Estimated by a model fitted to DFT

## polar orthorhombic HfO2, Lu occupying one Hf site and one Ta atom in place of a host Hf atom on neighbouring sites
ML-estimated HSE06 results
binding energy for Lu_Hf(-1) + Ta_Hf(-3) → Lu_Hf–Ta_Hf(-4): -0.24 eV

## 3C-SiC (space group F-43m), interstitial F with Sn substituting for Si as its nearest neighbour
estimated HSE06 results
energy gain upon Sn_Si(0) + F_i(+1) → Sn_Si–F_i(+1): -0.04 eV